These calculated values have been blurred a little, so none is exact.

The (-2/-3) triple acceptor level above the valence band that approximate HSE06 assigns to the (H_{i} + V_{Si}) complex in 4H-SiC (remark: v_Si–H_i can rearrange into a lower defect) is about 2.82 eV.
Method: approximate HSE06; property: E_bind for E_F = E_v + E_g/2 (positive if bound); structure: the (P_{Si} + N_{O}) complex in ZrSiO4 (I4_1/amd); value: about 1.1 eV.
As for the (K_{i} + S_{O}) complex in α-quartz SiO2 (remark: S_O–K_i(+2) is lower with its parts further apart; S_O–K_i(+1) is lower with its parts further apart), the (+2/+1) double donor level above the valence band with approximate r2SCAN comes out at 0.22 eV.
We report the approximate r²SCAN+rVV10 with HSE06 band edges conduction band offset E_c(ZrSeS) − E_c(HfS3) for a ZrSeS/HfS3 heterobilayer as about -0.32 eV.
Turning to migration of the Ge_{C}–V_{C} pair in diamond-cubic C (Fd-3m, q=-2), the approximate r2SCAN energy of the highest saddle point for an impurity jump amounts to 8.0 eV.
The E_bind for Ga_{Si}^{×} + Ga_{Si}^{×} -> (Ga_{Si}–Ga_{Si})^{×} (positive if bound) for the (Ga_{Si} + Ga_{Si}) complex in quartz (SiO2) (P3_221), according to approximate HSE06, is 1.02 eV.
For reference, the approximate HSE06 (-1/-2) double acceptor level below the conduction band for the (N_{O} + B_{Si}) complex in HfSiO4 (I4_1/amd) is about 3.7 eV.
For the (N_{O} + B_{Si}) complex in alpha-quartz SiO2, the E_bind for neutral pair from neutral constituents (positive if bound) expected from approximate HSE06 is about 2.05 eV.
For a CaI2/SnS heterobilayer, the conduction band offset E_c(CaI2) − E_c(SnS) expected from approximate r²SCAN+rVV10 with HSE06 band edges is about 0.21 eV.
The E_bind for neutral pair from neutral constituents (positive if bound) for the (Si_{As} + Be_{B}) complex in cubic BAs, according to approximate HSE06, is about -0.47 eV.
Method: approximate r2SCAN; property: upper bound on the 3D migration barrier; structure: F migration by the vacancy mechanism in Al2O3 (C2/m, θ-phase, on O's site, paired with a vacancy of O, charge +1) (remark: At the highest saddle the closed shell isn't the lowest electronic state); value: 4.3 eV.
Turning to Cmc21 BaZnF4(110) on Pbca ZnAs(010), the approximate r²SCAN+rVV10 interfacial work of separation amounts to 0.8 J m⁻².
Result for Br solute in Ni at 500 K, approximate r2SCAN level, Gibbs free energy of grain boundary segregation: about -1.1 eV.
[approximate r2SCAN] The solute segregation energy ΔE_seg referenced to a bulk-like site in Ge for Br as an interstitial at the interface of Ge on Si(110) (1.59×10¹⁴ per cm²) (remark: another sort of site lies lower) is about 0.0 eV.
Question: For a film of orthorhombic LaYO3(110) on hexagonal AlN(10-10), what is the conduction band offset E_c(LaYO3) − E_c(AlN) in approximate r²SCAN+rVV10 with HSE06 band edges? Answer: about 0.18 eV.
The ideal work of separation with unrelaxed surfaces for Pt3Au on top of amorphous HfO2 (remark: a learned potential made the glass), according to approximate r2SCAN, is about 1.2 J m⁻².
